# Properties predicted by machine learning for known or invented materials

Task: estimate the ML-DFT-r2SCAN result for orthorhombic intermetallic PdIrIn4 [Amm2, No. 38].
Answer: minimum Drude plasma frequency over polarization directions 4.70 eV

Q: What does ML-DFT-r2SCAN give for orthorhombic Sr2Co5B4 (strontium cobalt boride) [Fmmm, No. 69]?
A: The minimum Drude plasma frequency over polarization directions is 2.46 eV.

Task: estimate the ML-DFT-r2SCAN result for monoclinic Zr6Al3C2N [C2/m, No. 12].
Answer: minimum Drude plasma frequency over polarization directions 2.05 eV

Q: What does ML-DFT-r2SCAN give for CaIrSi2 [P4/nmm]?
A: The minimum Drude plasma frequency over polarization directions is 2.28 eV.